# Surrogate-model predictions for real and hypothetical materials (not simulated directly)

Within ML-r2SCAN+rVV10, P-3m1 CaCd2As2(10-11) on P-4m2 InGaAs2(100) [zincblende (110)], fit 2 (remark: this method failed a lab check) is found to have a W$_{sep}$ of 0.57 J m-2.

Zr$_{3}$PO$_{8}$ [P2, monoclinic] was studied in ML-r2SCANh, where its ε$_{inf}$ equals 4.40.

Within ML-r2SCAN+rVV10, amorphous Al34Hf34Si19Zr13 oxide (remark: a learned potential made the glass) is found to have a modulus of elasticity of 128 GPa.

Sn$_{2}$Se$_{3}$ [Pnma, orthorhombic] was studied in ML-r2SCAN+rVV10, where its electron effective mass equals 0.56 mₑ.

Within ML-r2SCAN on a learned potential's paths, migration of the Cu vacancy in famatinite-type Cu$_{3}$AsSe$_{4}$ (path: the easiest) is found to have a migration barrier of 0.79 eV.

Pd$_{2}$B deposited on Ga$_{2}$AsSb(110) was studied in ML-r2SCAN with HSE06 band edges (remark: this method failed a lab check), where its E$_{c}$ − E$_{F}$ at the interface equals 0.15 eV.

V$_{Pd}$[0] in PdPt$_{3}$S$_{4}$ [P4$_{2}$/m, tetragonal] (Pd-rich growth conditions) was studied in ML-r2SCAN+rVV10, where its energy of formation equals 2.51 eV.

The (110) surface of LuAlPdRh [P42/nmc] was studied in ML-r²SCAN, where its vacuum work function equals 3.98 eV.

Within ML-r²SCAN, BaSnO$_{3}$(010) surface [C2/c, monoclinic] is found to have a valence band maximum below the vacuum level of 4.90 eV.

Within ML-r2SCAN+rVV10 with HSE06 band edges, V$_{Sb}$ in CdGaSbTe [R3m, rhombohedral] (remark: further charges may be stable) is found to have a (+/0) CTL above the VBM of 0.22 eV.

VIr$_{3}$ deposited on diamond(111) was studied in ML-r2SCAN with HSE06 band edges (remark: this method failed a lab check), where its E$_{c}$ − E$_{F}$ at the interface equals 4.28 eV.

cubic CuAu$_{3}$(110) on an orthorhombic Cu$_{2}$MgSiSe$_{4}$(110) substrate was studied in ML-r2SCAN+rVV10 with HSE06 band edges (remark: this method failed a lab check), where its E$_{c}$ − E$_{F}$ at the interface equals 1.15 eV.